Predictions of a model fitted to DFT for known or invented materials.

- AlxGa1−xAs (x = 0.5)–In0.125Al0.8125Ga0.0625P heterointerface, coherently strained to (001)-oriented GaAs: ML-HSE06 with spin–orbit coupling estimated bandgap of Al0.5Ga0.5As 1.96 eV